Estimated by a model fitted to DFT

At the ML-r2SCAN+rVV10 level, I-42m Cu2ZnSiTe4(103) on I-42m Cu2CdGeSe4(103) shows a work per unit area to separate the interface into two free surfaces of 1.26 J/m².
At the ML-r2SCAN+rVV10 level, the Ti-terminated Ti₂GaC(0001)–Pt(111) interface (remark: this method has passed no lab check, and failed one on pairs that react) shows a reversible work per unit area to separate the interface into two free surfaces of 6.13 J/m².
At the ML-r2SCAN+rVV10 level, Pt₃Ge(101)/GdScO₃(110) (remark: this method failed a lab check: work of separation) shows a work per unit area to separate the interface into two free surfaces of 1.43 J/m².
According to ML-r2SCAN+rVV10, Cmcm Pd3Te2(010) on Pm-3m TlCl(100) (remark: this method failed a lab check: work of separation) has a work per unit area to separate the interface into two free surfaces of 0.69 J/m².
At the ML-r2SCAN+rVV10 level, Na(110) on NaTaO3(010) (orthorhombic perovskite structure) (remark: this method failed a lab check: a work of adhesion's change between two substrates) shows a reversible work per unit area to separate the interface into two free surfaces of 0.72 J/m².
According to ML-r2SCAN+rVV10, TbZn(110)/Ga₄GeO₈(20-1) (remark: this method failed a lab check: work of separation) has a work per unit area to separate the interface into two free surfaces of 1.49 J/m².
According to ML-r2SCAN+rVV10, In(101)/ZrRu(110) has a work per unit area to separate the interface into two free surfaces of 2.5 J/m².
At the ML-r2SCAN+rVV10 level, Pm-3m SrMg(111) on R-3m Ba3V2O8(0001) (remark: this method failed a lab check: work of separation) shows a work per unit area to separate the interface into two free surfaces of 1.27 J/m².
According to ML-r2SCAN+rVV10, I4/mcm Ta5Si3(101) on P-62m Pt2Ge(11-21) has a work per unit area to separate the interface into two free surfaces of 4.27 J/m².
At the ML-r2SCAN+rVV10 level, V₂GaC(10-10)/TiO₂(110) (P4₂/mnm) (remark: this method failed a lab check: work of separation) shows a work per unit area to separate the interface into two free surfaces of 1.45 J/m².
At the ML-r2SCAN+rVV10 level, Ta₂GaC(0001)/CaAg(010) shows a work per unit area to separate the interface into two free surfaces of 2.24 J/m².
At the ML-r2SCAN+rVV10 level, Ca₄Al₆O₁₃(100)/KGa₃(112) shows a work per unit area to separate the interface into two free surfaces of 0.81 J/m².
At the ML-r2SCAN+rVV10 level, PdCoO₂(0001)/TiAl₃(001) shows a work per unit area to separate the interface into two free surfaces of 5.6 J/m².
According to ML-r2SCAN+rVV10, Zr₅Al₃C(10-10)/Pt₅Se₄(001) has a work per unit area to separate the interface into two free surfaces of 2.84 J/m².
According to ML-r2SCAN+rVV10, Al(111)/Cu₂HgSiTe₄(110) (remark: this method failed a lab check: work of separation) has a work per unit area to separate the interface into two free surfaces of 0.82 J/m².
According to ML-r2SCAN+rVV10, ScCl₃(0001)/ScPdSb(110) has a work per unit area to separate the interface into two free surfaces of 0.3 J/m².